Estimates, from a fitted model

# ML-estimated Debye temperature θ_D [kelvin]; ML-estimated heat conductivity [W m⁻¹ K⁻¹]; ML-estimated formation enthalpy [eV/at.]; ML-estimated atomic volume Ω [Å³]; ML-estimated bulk modulus [GPa]
Sm2Rh2In = 223 14.7 -0.77 21.7 94
LuSn2 = 231 24.2 -0.57 24.9 68
Sn4Sb3 = 204 20.5 -0.08 28.9 42.7
Co0.4Cu0.6 [P6_3/mmc] = 374 85 0.06 11.48 152
Ca2Mn3Ge4 = 331 2.67 -0.45 19.00 67
Pr12ZnGa6O28 = 391 2.50 -3.19 15.14 126
NaTl2Br3 = 125 0.358 -1.16 32.1 18.0
Ni0.1Ta0.9 = 264 18.9 -0.06 17.44 202
K0.95Co0.05Ni1.81Se2 = 199 2.38 -0.62 20.7 36.5
TiCuAs2 = 330 9.7 -0.55 16.11 108
MnZr2 = 263 9.5 -0.13 19.34 100
LaGa2Ru2 = 245 14.0 -0.50 18.56 117
AuPd2Mg = 257 127 -0.52 15.49 141
Sn1.19Sb0.81Pt = 239 3.83 -0.49 22.3 122
AsAu2 = 166 22.5 0.06 18.56 109
Bi2Rh3O2 = 220 8.7 -0.64 16.20 131
SmIrSi = 246 9.8 -1.04 19.25 140
YGe3Al9 [R32] = 390 23.9 -0.22 18.72 77
ScCoO3 = 616 7.3 -2.59 9.44 215
SrGe4 = 267 9.3 -0.30 22.3 56
Ni5.4Co0.6W6C = 392 6.2 -0.09 12.50 321
Sr3InSiGe3Pt8 = 230 16.2 -0.79 18.99 127
Hf8Au = 227 11.9 -0.19 21.6 120
CrTiO3 = 624 5.00 -2.84 10.10 179
BaCu2GeTe4 = 193 1.04 -0.60 29.6 36.0
Fe4Pd = 375 58 -0.02 12.92 152
HfGaPd2 = 188 8.2 -0.80 15.97 155
LaRhAl3.6F0.4Si2 = 404 13.7 -0.81 18.08 103
Hf7Co3B8 = 500 19.3 -0.85 11.96 211
CaOs3.75Ir0.25P12 = 508 6.5 -0.60 15.39 186
Mo5P0.3B2.7 = 545 25.8 -0.38 11.88 298
ZnCr2S2I2Br2 = 184 1.37 -0.87 25.6 24.2